# Learned estimates of DFT results for real and hypothetical materials

We ran ML-HSE06 hybrid DFT on HgTi2S5 (space group Cmcm, orthorhombic) and found that its high-frequency relative permittivity is 10.1.
We ran ML-r2SCAN meta-GGA on MgZn2(AsO4)2 (space group P-1, triclinic) and found that its formation energy from the elements is -1.75 eV per atom.